Rough figures, taken from calculations and perturbed at random

{"compound": "monoclinic ZrO2", "space_group": "P21/c", "system": "C on O's site next to C on O's site", "method": "approximate HSE06", "remark": "a level of C_O–C_O may be missing", "E(2−/4−) - E_VBM [eV]": 4.32}
{"compound": "beta-Ga₂O₃", "space_group": "C2/m", "system": "Ge substitutional on Ga paired with an O vacancy (Ge_{Ga}–V_{O})", "method": "approximate HSE06", "remark": "at or just beyond a band edge in HSE06", "E(+/−) - E_VBM [eV]": 4.16}
{"compound": "wurtzite BeO", "space_group": "P63mc", "system": "Li on Be's site next to a vacancy of O", "method": "approximate HSE06", "remark": "Li_Be–v_O(-3) is lower with its parts further apart; some electrons of Li_Be–v_O(-4) may be the host's own; Li_Be–v_O(-4) has rearranged away from the named sites; Li_Be–v_O(-4) may not be converged", "E(3−/4−) - E_VBM [eV]": 9.14}
{"compound": "zircon-type HfSiO₄", "system": "P substitutional on Si paired with a Si vacancy (P_{Si}–V_{Si})", "method": "approximate HSE06", "remark": "P_Si–v_Si(-3) may not be converged; P_Si–v_Si(-5) has rearranged away from the named sites; P_Si–v_Si(-5) may not be converged; P_Si–v_Si can rearrange into a lower defect", "E(3−/5−) - E_VBM [eV]": 6.49}
{"compound": "ferroelectric orthorhombic HfO₂", "system": "Y substitutional on Hf paired with a Zr substitutional on Hf (Y_{Hf}–Zr_{Hf})", "method": "approximate HSE06", "E(+/0) - E_VBM [eV]": -0.07}
{"compound": "4H-SiC", "space_group": "P63mc", "system": "Ga on Si's site next to O on C's site", "method": "approximate HSE06", "E(0/−) - E_VBM [eV]": 3.24}
{"compound": "diamond cubic Si", "space_group": "Fd-3m", "system": "Pt on Si's site next to interstitial F", "method": "approximate HSE06", "remark": "at or just beyond a band edge in HSE06", "E(−/2−) - E_VBM [eV]": 1.05}
{"compound": "A-type La₂O₃", "system": "Hf substitutional on La paired with a H interstitial (Hf_{La}–Hᵢ)", "method": "approximate HSE06", "E(2+/0) - E_VBM [eV]": 3.86}
{"compound": "cubic Y₂O₃", "space_group": "Ia3̄", "system": "Hf substitutional on Y paired with a native O interstitial (Hf_{Y}–Oᵢ)", "method": "approximate HSE06", "E(2+/+) - E_VBM [eV]": 0.74}
{"compound": "GaN", "system": "gallium–nitrogen divacancy (V_{Ga}–V_{N})", "method": "approximate HSE06", "E(+/0) - E_VBM [eV]": 1.27}
{"compound": "α-Al2O3", "space_group": "R-3c", "system": "La on Al's site next to Mg on Al's site", "method": "approximate HSE06", "E(0/−) - E_VBM [eV]": 1.24}
{"compound": "α-quartz GeO₂", "system": "N substitutional on O (N_{O})", "method": "approximate HSE06", "E(0/−) - E_VBM [eV]": 4.37}